Within ML-r2SCAN+rVV10, amorphous La29Te63S8 (remark: a learned potential made the glass) is found to have a material density of 5.82 g/cc.